Compound  Space group  System  Functional  Remark  Result
Pd(111) deposited on InP(100), lattice match 2  -  -  ML-r²SCAN+rVV10  this method failed a lab check  work of separation W_sep 3.21 J/m2
Cu2WS4(001) deposited on As2O5(100)  -  -  ML-r²SCAN+rVV10  this method failed a lab check  work of separation W_sep 0.34 J/m2
YNi3Zn2  P63/mmc  -  ML-r2SCAN  -  bulk modulus B 128 GPa
LuSi–H-terminated diamond(110) interface  -  -  ML-r²SCAN with HSE06 band edges  this method failed a lab check  n-type Schottky barrier height 4.51 eV
Zn2Fe9Co4PdRh6  C2/m  (13-1)-oriented surface  ML-r2SCAN  -  F adsorption energy (r2SCAN) -1.08 eV
Cr3Ga–In2AsP(001) interface  -  -  ML-r²SCAN with HSE06 band edges  this method failed a lab check  n-type Schottky barrier height -0.01 eV
amorphous Fe52Zr40B8  -  -  ML-r2SCAN  a learned potential made the glass  ΔE_form 0.01 eV per atom
K2Mg3V2O8(OH)2  C2/m  -  ML-r²SCAN+U and HSE06  -  static dielectric constant 8.0